hexagonal Ti<sub>5</sub>GeTe<sub>4</sub> (P-6m2, No. 187) / ML-DFT (PBEsol) / incompressibility 94 GPa
trigonal Nb<sub>10</sub>AlFe<sub>8</sub>Co (P-3m1, No. 164) / ML-DFT (r2SCAN) / incompressibility 174 GPa
rhombohedral CaZrAs<sub>2</sub> (R-3m, No. 166) / ML-DFT (r2SCAN) / incompressibility 76 GPa
Li5Ge (R-3m) / ML-DFT (r2SCAN) / incompressibility 26.0 GPa
monoclinic LiY<sub>3</sub>Ag<sub>2</sub>Ge<sub>6</sub>Se<sub>12</sub> (P2<sub>1</sub>/c, No. 14) / ML-r2SCAN+rVV10 / incompressibility 48.9 GPa
monoclinic V<sub>5</sub>Cr<sub>3</sub>O<sub>11</sub> (P2<sub>1</sub>/c, No. 14) / ML-DFT (r2SCAN) / incompressibility 202 GPa
rhombohedral TiSb(VO<sub>4</sub>)<sub>3</sub> (R-3, No. 148) / ML-r2SCAN+U+rVV10 / incompressibility 41.0 GPa
monoclinic Mg<sub>5</sub>Ti (Cm, No. 8) / ML-DFT (r2SCAN) / incompressibility 46.2 GPa
CaNiSn3 (I4mm) / ML-DFT (r2SCAN) / incompressibility 66 GPa
tetragonal MgNi<sub>2</sub>O<sub>4</sub> (P4<sub>1</sub>22, No. 91) / ML-r2SCAN+U / incompressibility 177 GPa
orthorhombic Ti<sub>4</sub>SiB<sub>7</sub> (Cmcm, No. 63) / ML-DFT (r2SCAN) / incompressibility 242 GPa
triclinic Dy<sub>16</sub>O<sub>23</sub>(O<sub>2</sub>) (P1, No. 1) / ML-r2SCAN+U+rVV10 / incompressibility 156 GPa
cubic Si<sub>2</sub>TeO<sub>7</sub> (Pa-3, No. 205) / ML-DFT (r2SCAN) / incompressibility 106 GPa
monoclinic CuTi<sub>23</sub>O<sub>40</sub> (Cm, No. 8) / ML-r2SCAN+U / incompressibility 186 GPa
hexagonal YCu<sub>3</sub>Sb<sub>3</sub> (P6<sub>3</sub>/mmc, No. 194) / ML-r2SCAN+rVV10 / incompressibility 82 GPa
cubic BaAl<sub>6</sub>P<sub>2</sub> (Pa-3, No. 205) / ML-DFT (r2SCAN) / incompressibility 66 GPa
monoclinic CsLiZrSe<sub>3</sub> (P2<sub>1</sub>/m, No. 11) / ML-r2SCAN+rVV10 / incompressibility 29.9 GPa
cubic TcN (Pm-3m, No. 221) / ML-DFT (r2SCAN) / incompressibility 358 GPa
monoclinic CaBi<sub>2</sub>NiO<sub>6</sub> (P2<sub>1</sub>/c, No. 14) / ML-r2SCAN+U / incompressibility 117 GPa
tetragonal HfNiRhIn (I-4m2, No. 119) / ML-DFT (r2SCAN) / incompressibility 172 GPa
Sr4AlNbO8 (P21/c) / ML-DFT (r2SCAN) / incompressibility 105 GPa
CaYSn2 (Amm2) / ML-DFT (r2SCAN) / incompressibility 54 GPa
orthorhombic HfZn<sub>2</sub>C<sub>2</sub> (Immm, No. 71) / ML-DFT (PBEsol) / incompressibility 174 GPa
Sc16MoSi15O48 (P1) / ML-r2SCAN+U / incompressibility 146 GPa